Rough figures, taken from calculations and perturbed at random

crystal	symmetry	system	theory	remark	result
α-Al2O3	-	V_Al vacancy beside gallium at an aluminum site	approximate HSE06	Ga_Al–v_Al(+3) can rearrange into a lower defect; Ga_Al–v_Al(+2) can rearrange into a lower defect; Ga_Al–v_Al can rearrange into a lower defect	transition level below conduction band (+3/+2) 7.91 eV
4H-SiC	P63mc	complex of one O atom in place of a host C atom and the C_Si substitutional defect at nearest-neighbour separation	approximate HSE06	-	transition level below conduction band (+2/+1) 1.76 eV
monoclinic HfO2	-	single Ta atom replacing Hf as a nearest neighbour of Al substituting for Hf	approximate HSE06	-	energy of the 0/-1 transition below the conduction band bottom 0.76 eV
wurtzite GaN	-	C on N's site next to P on N's site	approximate HSE06	-	charge transition level (+1/0) below the conduction band minimum 3.04 eV
Hf0.5Zr0.5O2 in hafnia's polar orthorhombic form, with Hf and Zr in alternate (001) planes	-	Ga on Hf's site next to Si on Hf's site	approximate HSE06	the host may rearrange around Ga_Hf–Si_Hf(+1)	E_C − ε(+1/0) 5.36 eV